{"compound": "melt-quenched amorphous AlSrOx (Al:Sr = 90:10)", "method": "ML-r2SCAN+rVV10", "remark": "a learned potential made the glass", "density (d) [g/cm3]": 3.28}
{"compound": "melt-quenched amorphous Ba-Ge-Hf-O-N (cation ratio Ba:Ge:Hf = 50:32:18, N/(N+O) = 0.3)", "method": "ML-r2SCAN+rVV10", "remark": "a learned potential made the glass", "density (d) [g/cm3]": 5.90}
{"compound": "amorphous Fe57B18Si15Co10", "method": "ML-DFT-r2SCAN", "remark": "a learned potential made the glass", "density (d) [g/cm3]": 6.94}
{"compound": "amorphous Y52Si48 oxynitride with 51% N", "method": "ML-r2SCAN+rVV10", "remark": "a learned potential made the glass", "density (d) [g/cm3]": 4.24}
{"compound": "melt-quenched amorphous indium zinc oxide (In0.97Zn0.03O1.485)", "method": "ML-r2SCAN+rVV10", "remark": "a learned potential made the glass", "density (d) [g/cm3]": 6.88}
{"compound": "melt-quenched amorphous Zn–Sb–Se–S (14 at.% Zn, 26 at.% Sb, 17 at.% Se and 43 at.% S)", "method": "ML-r2SCAN+rVV10", "remark": "a learned potential made the glass", "density (d) [g/cm3]": 4.24}
{"compound": "melt-quenched amorphous Hf–Se–S (23 at.% Hf, 56 at.% Se and 21 at.% S)", "method": "ML-r2SCAN+rVV10", "remark": "a learned potential made the glass", "density (d) [g/cm3]": 6.15}
{"compound": "melt-quenched amorphous NbZnOx (Nb:Zn = 95:5)", "method": "ML-r2SCAN+rVV10", "remark": "a learned potential made the glass", "density (d) [g/cm3]": 4.18}
{"compound": "a-Mo–Ni–Mg (56 at.% Mo, 24 at.% Ni and 20 at.% Mg)", "method": "ML-DFT-r2SCAN", "remark": "a learned potential made the glass", "density (d) [g/cm3]": 7.97}
{"compound": "melt-quenched amorphous Ge–As–Se (42 at.% Ge, 15 at.% As and 43 at.% Se)", "method": "ML-r2SCAN+rVV10", "remark": "a learned potential made the glass", "density (d) [g/cm3]": 4.72}
{"compound": "melt-quenched amorphous In0.43Mg0.28Sn0.22Hf0.07Ox", "method": "ML-r2SCAN+rVV10", "remark": "a learned potential made the glass", "density (d) [g/cm3]": 6.28}
{"compound": "amorphous P74B26", "method": "ML-DFT-r2SCAN", "remark": "a learned potential made the glass", "density (d) [g/cm3]": 3.51}
{"compound": "melt-quenched amorphous Ti0.73Hf0.18W0.09Ox", "method": "ML-r2SCAN+rVV10", "remark": "a learned potential made the glass", "density (d) [g/cm3]": 5.33}
{"compound": "melt-quenched amorphous Ge–Te–Se (35 at.% Ge, 28 at.% Te and 37 at.% Se)", "method": "ML-r2SCAN+rVV10", "remark": "a learned potential made the glass", "density (d) [g/cm3]": 4.79}
{"compound": "melt-quenched amorphous Zn–Te (28 at.% Zn and 72 at.% Te)", "method": "ML-r2SCAN+rVV10", "remark": "a learned potential made the glass", "density (d) [g/cm3]": 5.53}
{"compound": "melt-quenched amorphous BNbBiOx (B:Nb:Bi = 78:14:8)", "method": "ML-r2SCAN+rVV10", "remark": "a learned potential made the glass", "density (d) [g/cm3]": 3.06}